crystal; theory; remark; static dielectric constant ε0
glassy (TiO₂)₀.₄₉₁(Sc₂O₃)₀.₁₄₃(HfO₂)₀.₂₄(ZrO₂)₀.₁₂₆; ML-DFT-r2SCAN; a learned potential made the glass; 24.2
glassy (In₂O₃)₀.₂₂₇(SiO₂)₀.₃₉₃(SrO)₀.₃₈; ML-DFT-r2SCAN; a learned potential made the glass; 11.2